| formula | space group | method | band gap Eg including spin-orbit coupling (r2SCAN) [eV] |
|---|---|---|---|
| NaHgOCl | Pmma | ML-r²SCAN + SOC | 2.14 |
| Gd₃IO₈ | Cmcm | ML-r²SCAN + SOC | 2.75 |
| C16H6AgCuF10N2 | P1 | ML-r²SCAN + SOC | 2.19 |
| RbAgThCl6 | P-31c | ML-r²SCAN + SOC | 3.84 |
| Cs3TlTh2S6 | C2/m | ML-r²SCAN + SOC | 1.94 |
| ordered BaSe₀.₈S₀.₂ | Immm | ML-r²SCAN + SOC | 2.30 |
| NaMgAlF₆ | P3̄1c | ML-r²SCAN + SOC | 8.24 |
| K₃SrCl₅ | I4/mcm | ML-r²SCAN + SOC | 5.53 |
| La₂SnO₅ | P1̄ | ML-r²SCAN + SOC | 3.40 |
| Cu2B4Sb2Te4P2Se3 | R3 | ML-r²SCAN + SOC | 0.75 |
| Cs2AcBr5 | I4mm | ML-r²SCAN + SOC | 4.54 |
| Sn2COF10 | R32 | ML-r²SCAN + SOC | 3.73 |
| Fr2SnHgBr2Cl2F4 | P-1 | ML-r²SCAN + SOC | 2.90 |
| C₇H₇FCuN | Cmc2₁ | ML-r²SCAN + SOC | 2.10 |
| C₄H₁₀BClN₂O | P1̄ | ML-r²SCAN + SOC | 5.45 |
| Ca₃ScRhO₆ | R3̄c | ML-r²SCAN + SOC | 2.68 |